Crystal; Space group; Method; Result
Zn3Mn4Ge3O12Se; P-43n; ML-r2SCAN+U and HSE06; maximum effective transverse piezoelectric coefficient e31,f 0.186 C m⁻²
NiGa5; Cmcm; ML-DFT (r2SCAN); R at λ = 450 nm 71.5 %